Calculated results with some random noise added

[approximate HSE06] ZB gallium arsenide, H_i-v_Ga (remark: v_Ga–H_i can rearrange into a lower defect; v_Ga can rearrange into a lower defect): E_bind for (v_Ga–H_i)⁰ formed from v_Ga⁻ + H_i⁺ (> 0 is attractive) = 1.38 eV
[approximate HSE06] hexagonal La2O3 (space group P-3m1), Si on La's site next to interstitial O: E_bind for neutral defects (> 0 is attractive) = 2.55 eV
[approximate HSE06] diamond cubic Si (space group Fd-3m), B on Si's site next to a vacancy of Si: E_bind for (B_Si–v_Si)⁺ formed from B_Si⁻ + v_Si²⁺ (> 0 is attractive) = 1.37 eV
[approximate HSE06] cubic indium oxide, Zn_In-Al_In: E_bind for neutral defects (> 0 is attractive) = 0.52 eV
[approximate HSE06] polar orthorhombic hafnium oxide (space group Pca21), La_Hf-F_O (remark: the host may rearrange around F_O–La_Hf(+2); the host may rearrange around La_Hf(+2)): E_bind for Fermi level at the host's own trapped hole's level (> 0 is attractive) = 0.38 eV
[approximate HSE06] α-quartz silica (space group P3221), F_O-C_O (remark: C_O–F_O(-1) has rearranged away from the named sites): E_bind for (C_O–F_O)⁻ formed from C_O⁰ + F_O⁻ (> 0 is attractive) = 4.78 eV
[approximate HSE06] cubic scandium oxide (space group Ia-3), Mg_Sc-F_O (remark: a level of F_O–Mg_Sc(-2) may be missing): E_bind for Fermi energy at the conduction band edge (> 0 is attractive) = -0.18 eV
[approximate HSE06] HfSiO4 (space group I41/amd), F on O's site next to F on O's site (remark: the host may rearrange around F_O–F_O(-2); the host may rearrange around F_O(-1)): E_bind for (F_O–F_O)²⁻ formed from F_O⁻ + F_O⁻ (> 0 is attractive) = -0.44 eV
[approximate HSE06] rhombohedral lanthanum aluminate (space group R-3c), v_Al-Mg_Al (remark: the host may rearrange around Mg_Al–v_Al(0); the host may rearrange around v_Al(+1)): E_bind for (Mg_Al–v_Al)⁰ formed from Mg_Al⁻ + v_Al⁺ (> 0 is attractive) = 1.2 eV
[approximate HSE06] 4H-silicon carbide (space group P63mc), v_C-P_Si: E_bind for neutral defects (> 0 is attractive) = 2.1 eV
[approximate HSE06] baddeleyite (zirconia), H_i-Nb_Zr: E_bind for (Nb_Zr–H_i)⁰ formed from Nb_Zr⁺ + H_i⁻ (> 0 is attractive) = 0.63 eV
[approximate HSE06] IGZO (space group P2/m), Si_Ga-Ga_Zn, an ordered alloy: E_bind for neutral defects (> 0 is attractive) = -0.58 eV
[approximate HSE06] alpha-alumina, Zr_Al-Si_Al: E_bind for Fermi energy at the valence band edge (> 0 is attractive) = -0.5 eV
[approximate HSE06] beta-gallium oxide, H_i-Ti_Ga: E_bind for (Ti_Ga–H_i)²⁺ formed from Ti_Ga⁺ + H_i⁺ (> 0 is attractive) = -0.42 eV
[approximate HSE06] 2H-WS2 (space group P63/mmc), N on S's site next to Ta on W's site: E_bind for neutral defects (> 0 is attractive) = -0.09 eV
[approximate HSE06] C (space group Fd-3m), B on C's site next to S on C's site: E_bind for Fermi energy at the valence band edge (> 0 is attractive) = 2.91 eV
[approximate HSE06] cubic boron arsenide (space group F-43m), v_As-C_As (remark: C_As–v_As(-1) can rearrange into a lower defect; v_As(-1) can rearrange into a lower defect): E_bind for Fermi energy at the conduction band edge (> 0 is attractive) = 0.11 eV
[approximate HSE06] α-gallium nitride, Mn_Ga-As_N: E_bind for (As_N–Mn_Ga)⁰ formed from As_N⁰ + Mn_Ga⁰ (> 0 is attractive) = 0.87 eV
[approximate HSE06] wurtzite zinc oxide (space group P63mc), v_O-N_O: E_bind for Fermi energy at mid-gap (> 0 is attractive) = 1.26 eV
[approximate HSE06] ordered Hf0.5Zr0.5O2 (space group Pc), La_Hf-Ga_Hf, an ordered alloy (remark: the host may rearrange around Ga_Hf–La_Hf(0)): E_bind for neutral defects (> 0 is attractive) = 1.47 eV
[approximate HSE06] wurtzite aluminum nitride (space group P63mc), H_i-Be_Al: E_bind for neutral defects (> 0 is attractive) = 5.25 eV
[approximate HSE06] antiferrodistortive strontium titanate, H_i-Sc_Ti (remark: sensitive to the host's soft mode; the perfect host can distort, which the reference lacks): E_bind for neutral defects (> 0 is attractive) = 3.15 eV
[approximate HSE06] zinc-blende Si0.5Ge0.5 (space group F-43m), H_i-v_Ge, an ordered alloy (remark: v_Ge–H_i(-2) can rearrange into a lower defect; v_Ge(-1) can rearrange into a lower defect): E_bind for (v_Ge–H_i)²⁻ formed from v_Ge⁻ + H_i⁻ (> 0 is attractive) = 2 eV
[approximate HSE06] sinoite (disilicon dinitride oxide), P_Si-F_O: E_bind for (F_O–P_Si)²⁺ formed from F_O⁺ + P_Si⁺ (> 0 is attractive) = -1.29 eV